Surrogate-model predictions

Q: What does ML-estimated HSE06 give for I in place of one O atom beside Hf in place of one Zn atom in crystalline InGaZnO4, with Ga and Zn ordered in rows?
A: The binding energy for Hf_Zn(+2) + I_O(+1) → Hf_Zn–I_O(+3) is -0.77 eV.